Calculated results with some random noise added

Q: What does approximate HSE06 give for a nearest-neighbor pair of an yttrium atom occupying a zirconium site and lanthanum at a zirconium site in zircon (ZrSiO4)?
A: The thermodynamic charge transition level (0/-1) from the valence band is 0.38 eV.

Task: estimate the approximate HSE06 result for substitutional S on the O sublattice paired with a N atom at an interstitial site in baddeleyite-type HfO2 (remark: S_O–N_i(-1) can rearrange into a lower defect; S_O–N_i(-3) may not be converged; S_O–N_i can rearrange into a lower defect; a level of S_O–N_i may be missing).
Answer: thermodynamic -1/-3 level above the valence band 3.78 eV

Q: What does approximate HSE06 give for O at a F site in CaF2 [Fm-3m] (remark: the host may rearrange around O_F(+1))?
A: The (+1/0) level measured from the valence band maximum is 2.09 eV.

Q: What does approximate HSE06 give for Ga on the Al sublattice immediately neighbouring Ge occupying one Al site in alpha-Al2O3 [R-3c] (remark: some electrons of Ga_Al–Ge_Al(-3) may be the host's own)?
A: The -1/-3 ionization level above the VBM is 7.95 eV.

Task: estimate the approximate HSE06 result for Pt on Si's site next to interstitial O in silicon.
Answer: ε(0/-1) − E_V 0.65 eV

Task: estimate the approximate HSE06 result for substitutional Ta on the Hf site adjacent to Y on the Zr sublattice in HfZrO4 [Pc] (an ordered alloy).
Answer: transition level above valence band (0/-1) 4.79 eV

Task: estimate the approximate HSE06 result for the V_P-H_i pair in 3C-GaP (remark: v_P–H_i can rearrange into a lower defect).
Answer: location of ε(0/-1) above the valence band edge 1.71 eV

Task: estimate the approximate HSE06 result for the 1NN complex of the Mg_Al substitutional defect with the Hf_Al substitutional defect in rhombohedral LaAlO3.
Answer: +2/+1 level relative to the VBM 0.47 eV

Task: estimate the approximate HSE06 result for the F_C-N_C complex in 4H-SiC [P63mc].
Answer: transition level above valence band (+2/0) 1.84 eV

Task: estimate the approximate HSE06 result for C on the O sublattice and one Hf atom in place of a host Ga atom on neighbouring sites in beta-Ga2O3 [C2/m] (remark: the host may rearrange around C_O–Hf_Ga(+3); the host may rearrange around C_O–Hf_Ga(+2)).
Answer: transition level above valence band (+3/+2) 2.28 eV

Task: estimate the approximate HSE06 result for a single C atom replacing B and a single N vacancy on neighbouring sites in BN [F-43m] (remark: C_B–v_N can rearrange into a lower defect; at or just beyond a band edge in HSE06).
Answer: transition level above valence band (+3/+2) 0.18 eV

Task: estimate the approximate HSE06 result for Si substituting for Ga and N substituting for O side by side in crystalline InGaZnO4, with Ga and Zn ordered in rows.
Answer: energy of the +3/+2 transition above the valence band top 1 eV

Q: What does approximate HSE06 give for a single N atom replacing O immediately neighbouring one Al atom in place of a host Zr atom in monoclinic ZrO2 (remark: Al_Zr–N_O(+4) has rearranged away from the named sites)?
A: The location of ε(+4/+3) above the valence band edge is 1.25 eV.

Q: What does approximate HSE06 give for S on N's site next to a vacancy of N in wurtzite AlN?
A: The ε(+3/+2) above the valence band maximum is 0.63 eV.

Task: estimate the approximate HSE06 result for Ca replacing a Ga atom next to F in place of one N atom in hexagonal GaN.
Answer: transition level above valence band (+1/-1) 2.81 eV

Task: estimate the approximate HSE06 result for N on O's site next to interstitial Cu in α-quartz SiO2.
Answer: (+2/+1) level measured from the valence band maximum 0.89 eV